Rough figures, taken from calculations and perturbed at random

When Ga on Zn's site next to a vacancy of In in crystalline InGaZnO4, with Ga and Zn ordered in rows is calculated with approximate HSE06 (remark: Ga_Zn–v_In can rearrange into a lower defect), the ε(-1/-2) above the valence band maximum is 1.03 eV. When Sr in place of one Hf atom beside Al in place of one Hf atom in polar orthorhombic HfO2 is calculated with approximate HSE06 (remark: the host may rearrange around Al_Hf–Sr_Hf(-1)), the transition level above valence band (-1/-3) is 2.04 eV. We ran approximate HSE06 on the nearest-neighbour configuration of a single P atom replacing N and P on the N sublattice in wurtzite GaN in P63mc and found that its transition level above valence band (+2/0) is 0.84 eV. When interstitial Cr beside B in place of one Si atom in diamond cubic Si in Fd-3m is calculated with approximate HSE06, the +1/0 charge-state transition energy above the VBM is 0.39 eV. When Cl on Se's site next to a vacancy of Se in zinc-blende ZnSe is calculated with approximate HSE06 (remark: the host may rearrange around Cl_Se–v_Se(+1)), the energy of the +3/+1 transition above the valence band top is 0.75 eV. When substitutional C on the O sublattice in monoclinic ZrO2 in P21/c is calculated with approximate HSE06, the ε(+3/-2) above the valence band maximum is 2.67 eV. We ran approximate HSE06 on the V_Si defect with B on the Si sublattice as its nearest neighbour in zinc-blende SiGe in F-43m (an ordered alloy) (remark: B_Si–v_Si can rearrange into a lower defect) and found that its position of the 0/-1 level above the VBM is 0.33 eV. We ran approximate HSE06 on a vacant Ga site beside Ge substituting for Ga in β-Ga2O3 in C2/m and found that its 0/-2 level relative to the VBM is 1.56 eV.